Calculated results with some random noise added

At the approximate HSE06 level, a nitrogen-for-oxygen substitution paired with an aluminum-for-hafnium substitution (N_{O}–Al_{Hf}) in polar orthorhombic HfO2 [Pca21] shows a pair binding energy for Fermi level at the conduction band minimum (positive if bound) of -0.17 eV.
At the approximate HSE06 level, a magnesium-for-silicon substitution paired with a beryllium-for-silicon substitution (Mg_{Si}–Be_{Si}) in 4H-SiC [P63mc] shows a pair binding energy for Be_{Si}′′ + Mg_{Si}′ ⇌ (Be_{Si}-Mg_{Si})′′′ (positive if bound) of -0.57 eV.